# Values estimated by a neural network for materials that may not exist

amorphous Sb25Ga16Se26Te33 / ML-r²SCAN+D3 (remark: a learned potential made the glass) / formation energy -0.22 eV/atom
amorphous Si0.49Al0.43Ta0.08O1.195N0.42 / ML-r2SCAN (remark: a learned potential made the glass) / formation energy -2.44 eV/atom